Neural-network predictions for real and hypothetical materials.

When Br substituting for S (BrS) in GaS (space group R-3m) (under the most favorable growth conditions for the defect) is calculated with ML-r²SCAN+rVV10 with HSE06 band edges (remark: further charges may be stable), the formation energy in the -1 charge state with the Fermi level at the valence band maximum is 3.3 eV.

We ran ML-r²SCAN with HSE06 band edges on P substituting for Si (PSi) in β-Mg2Si (under the most favorable growth conditions for the defect) (remark: further charges may be stable) and found that its formation energy in the -1 charge state with the Fermi level at the valence band maximum is 2.1 eV.

When a B-on-P antisite defect (BP) in BCa3P3 (space group R-3) (under the most favorable growth conditions for the defect) is calculated with ML-r²SCAN+rVV10 with HSE06 band edges (remark: further charges may be stable), the formation energy in the -1 charge state with the Fermi level at the valence band maximum is 3.8 eV.

When Al substituting for Mg (AlMg) in Mg2O15Pt3Sc6Zn (space group P-1) (under the most favorable growth conditions for the defect) is calculated with ML-r²SCAN with HSE06 band edges (remark: further charges may be stable), the formation energy in the -1 charge state with the Fermi level at the valence band maximum is 5.1 eV.